Approximate values from a learned model for known or invented materials (not simulated directly).

Crystal  Functional  Remark  W_sep (unrelaxed) [J/m^2]
crystalline W3Pb on amorphous HfO2 with 2 O/nm² between them  ML-r2SCAN meta-GGA  a learned potential made the glass  2.04
Bi3Hf gate electrode on HfO2  ML-r2SCAN meta-GGA  a learned potential made the glass  1.04
crystalline PdLu gate electrode on HfSiO4  ML-r2SCAN meta-GGA  a learned potential made the glass  2.48
IrY gate electrode on HfSiO4, with 4.5 O/nm² at the interface  ML-r2SCAN meta-GGA  a learned potential made the glass  2.35
Zr3Mo on amorphous Al2O3  ML-r2SCAN meta-GGA  a learned potential made the glass  3.52
crystalline Sb3W gate electrode on ZrO2  ML-r2SCAN meta-GGA  a learned potential made the glass  0.46
crystalline W3AlN4 gate electrode on HfO2  ML-r2SCAN meta-GGA  a learned potential made the glass  2.11
LaTc gate electrode on Al2O3  ML-r2SCAN meta-GGA  a learned potential made the glass  2.36